In place of calculations or measurements, all entries below give a machine-learned model's estimate of what the named method would yield. Some random noise has been added.

Evaluating the interstitial detachment energy (cost of moving the added interstitial far from the cluster, all species neutral) for the defect in Si made by adding the Co_i defect to the dopant-decorated vacancy Te2V with ML-HSE06 gives 2.5 eV.
What does ML-HSE06 give for the binding energy of a single Au atom replacing Si directly beside an interstitial B atom in SiGe (remark: all defects neutral)? 1.89 eV.
For interstitial B held at the vacancy-dopant cluster CV in germanium (remark: all defects neutral), the stepwise interstitial binding energy at the ML-HSE06 level of theory is 5.2 eV.
The ML-HSE06 data give the interstitial-to-cluster binding energy for one Fe atom in an interstitial position trapped by a vacant site bordered by four As in substitutional positions in Si (Fd-3m) (remark: all defects neutral) as 1.55 eV.
The ML-HSE06 data give the defect-pair binding energy for one As atom in place of a host Si atom and Sb on the Si sublattice side by side in SiGe (remark: all defects neutral) as about 0.23 eV.
If ML-HSE06 is used for Hf occupying one Si site in the first coordination shell of a substitutional Li atom in silicon, the resulting neutral-state binding energy is 2.90 eV.
Turning to the vanadium interstitial added to a vacant site bordered by one Sn in substitutional positions in silicon, the ML-HSE06 trapping energy (energy released when the neutral cluster binds one more neutral interstitial) amounts to 2.4 eV.
Note on a single vanadium atom replacing Si with Ni on the Si sublattice as its nearest neighbour in silicon: binding energy (cost of moving the two defects far apart, all species neutral) with ML-HSE06 is about 2.1 eV.
The short answer is that the ML-HSE06 neutral-pair binding energy (positive when the pair is more stable than its separate neutral parts) for the nearest-neighbour pair of the P_Si substitutional defect and the Ag-on-Si substitution in SiGe, ordered as zinc blende (the real alloy is random) is 1.1 eV.
ML-HSE06 predicts the pair dissociation energy (energy needed to split the neutral pair into isolated neutral defects) for the O-on-Ge substitution in the first coordination shell of Sb at a site normally held by Ge in germanium to be 1.2 eV.
The value we adopt for the ML-HSE06 pair binding energy (neutral charge states, negative if unbound) of one Ru atom in an interstitial position as a nearest neighbour of the Bi-on-Si substitution in SiGe, ordered as zinc blende (the real alloy is random) is -0.3 eV.
Based on ML-HSE06, the defect binding energy (pair and separate parts all uncharged, positive means bound) for the nearest-neighbour pair of Al substituting for Ge and Na on a host lattice site in germanium is estimated at about 0.41 eV.
